# Learned estimates of DFT results for possibly hypothetical materials (not first-principles results)

Q: What does ML-r²SCAN give for Ca27Po2S25 (Immm)?
A: The effective mass of electrons is 0.47 mₑ.

Task: estimate the ML-r²SCAN+rVV10 result for WSe2 monolayer on a Ni(100) electrode.
Answer: work per unit area to rigidly separate the interface 1.25 J/m^2

Q: What does ML-r²SCAN give for BeGeAs2 (Pca21) (temperature: 300)?
A: The average lattice thermal conductivity κ_L at room temperature without isotope scattering (Boltzmann transport equation, r2SCAN) is 43 W m⁻¹ K⁻¹.

Q: What does ML-HSE give for SrZnSe2 (Pnma)?
A: The estimated E_g is 2.52 eV.

Q: What does ML-r²SCAN give for Fr2KCuF6 (C2/m)?
A: The estimated E_g is 2.07 eV.

Q: What does ML-r²SCAN+rVV10 give for Zr2SnO5 (P21/m)?
A: The estimated E_g is 2.11 eV.

Task: estimate the ML-r²SCAN result for a (301) slab of La2AuO4 (I4/mmm).
Answer: adsorption energy E_ads of H at the r2SCAN level -1.17 eV

Q: What does ML-r²SCAN give for CsSbP2O7 (C2)?
A: The E_f is -2.18 eV per atom.